compound	space group	theory	result
GaBa3Ge2	I4/mmm	ML-r²SCAN	least unscreened plasma energy over polarisations 0.7 eV
GaSn4	I4/mmm	ML-GGA-PBEsol	states at Fermi level 0.46 per eV per atom
ReVGe	Cc	ML-r²SCAN	interband ε2 (2 eV) 28
ZrCuBa	C2/m	ML-r²SCAN	permittivity at 633 nm (ε2) 15